Values estimated by a neural network

Within ML-r2SCAN, Y7Mg3Si3Ag3S21 (space group No. 160) is found to have a formation enthalpy of -1.60 eV/atom.
Within ML-r2SCAN, AgZn4In (space group No. 216) is found to have a formation enthalpy of 0.10 eV/atom.
YHf3N5 (space group No. 12) was studied in ML-r2SCAN, where its formation enthalpy equals -1.91 eV/atom.
Ba2Ca3Cu4Si4Pt (space group No. 160) was studied in ML-r2SCAN, where its formation enthalpy equals -0.51 eV/atom.
Within ML-r²SCAN+rVV10, Sr2CePaAs4 (space group No. 10) is found to have a formation enthalpy of -1.48 eV/atom.
Within ML-r²SCAN+rVV10, YThGeAs (space group No. 160) is found to have a formation enthalpy of -1.34 eV/atom.
Within ML-r²SCAN+rVV10, CaSiAs2 (space group No. 122) is found to have a formation enthalpy of -0.68 eV/atom.
Within ML-r2SCAN, La3Rh4Si2 (space group No. 12) is found to have a formation enthalpy of -0.95 eV/atom.
TiGeF6 (space group No. 198) was studied in ML-r2SCAN, where its formation enthalpy equals -3.07 eV/atom.
Within ML-r2SCAN, Y2FAgGa4 (space group No. 38) is found to have a formation enthalpy of -1.04 eV/atom.
Within ML-r2SCAN, DyWN2 (space group No. 67) is found to have a formation enthalpy of -1.18 eV/atom.
Within ML-rev-vdW-DF2, Na2Sn2Te3 (space group Cc) is found to have a formation enthalpy of -0.50 eV/atom.
Within ML-r2SCAN, Lu3InC (space group P-3) is found to have a formation enthalpy of -0.63 eV/atom.
CoRe2InN (space group No. 123) was studied in ML-r2SCAN, where its formation enthalpy equals 0.16 eV/atom.
C2H7N4NaO2 (space group No. 62) was studied in ML-r²SCAN+rVV10, where its formation enthalpy equals -0.53 eV/atom.
FrLiMoO4 (space group No. 216) was studied in ML-r²SCAN+U, where its formation enthalpy equals -2.25 eV/atom.